Machine-learning estimates, not calculations

At the ML-predicted hybrid DFT (HSE06) level, the (Ga_{N}–Mg_{B}) defect complex in h-boron nitride shows a binding energy (positive if they attract) (Ga_N(+1) + Mg_B(0) → Ga_N–Mg_B(+1)) of 4.27 eV.
At the ML-hybrid DFT (HSE06) level, the (F_{N}–S_{N}) defect complex in wurtzite gallium(III) nitride shows a binding energy (positive if they attract) (Fermi level at the valence band's top) of -0.79 eV.
At the surrogate hybrid DFT (HSE06) level, Ca on Zr's site next to Zn on Zr's site in monoclinic ZrO2 (P21/c) shows a binding energy (positive if they attract) (Fermi level at mid-gap) of -0.5 eV.
At the ML-hybrid DFT (HSE06) level, the (Sn_{In}–Na_{i}) defect complex in c-indium sesquioxide shows a binding energy (positive if they attract) (Sn_In(+1) + Na_i(+1) → Sn_In–Na_i(+2)) of -0.34 eV.
According to ML-predicted hybrid DFT (HSE06), Ca on Hf's site next to interstitial O in HfZrO4 (Pc) (an ordered alloy) has a binding energy (positive if they attract) (between neutral defects) of 1.46 eV.
According to surrogate hybrid DFT (HSE06), the (Li_{i}–Li_{i}) defect complex in alpha-quartz silicon dioxide has a binding energy (positive if they attract) (between neutral defects) of 3.75 eV.
According to surrogate hybrid DFT (HSE06), the (Ca_{Sn}–Sc_{Sn}) defect complex in cassiterite (stannic oxide) has a binding energy (positive if they attract) (between neutral defects) of 1.28 eV.
At the surrogate hybrid DFT (HSE06) level, the (Si_{Ge}–N_{i}) defect complex in zinc blende Si0.5Ge0.5 (alloy in an ordered configuration) shows a binding energy (positive if they attract) (Si_Ge(0) + N_i(-1) → Si_Ge–N_i(-1)) of 0.68 eV.